Estimates, from a fitted model

Columns: ML-estimated bulk modulus [GPa]; ML-estimated thermal conductivity [W/(m K)]
ZrPd2O4 190 5.5
rubidium barium fluoride (RbBaF3) 38.0 1.9
strontium scandium aluminum carbide (Sr6Sc2Al6C9) 90 5.1
Hg3Cl2O8 30.6 0.9
barium strontium indium oxide (Ba2SrIn2O6) 99 2.0
N3Os (Im-3) 164 34
calcium yttrium tantalum oxide (Ca2YTaO6) 150 2.9
CaMn2Ga2 61 5.9
titanium tungsten sulfide (TiWS) 188 6.8
potassium cesium nitride (K0.96Cs0.04N3) 18.9 2.1
hafnium cobalt oxide (Hf4Co2O) (Fd-3m) 175 3.7
iron cobalt sulfide (FeCoS3) 85 5.0
Cs0.83Fe1.67Mg0.05Se2 22.0 1.1
Sr3S8P2 38.4 1.3
TaAl21Pd8W intermetallic 134 25
S(ClO)2 8.0 1.6
Cs3K2Ru2I2Cl9 14.4 0.66
MnSiPt3 205 14
Hf0.49Nb0.51O2 199 3.3
iron sulfide (Fe4S3) 88 2.8
Ca5Co2Ge3F28 50 1.5
bismuth(II) oxide (BiO) 72 17
OGe 39.6 6.4
HoMn3Cr2Hg2 85 5.4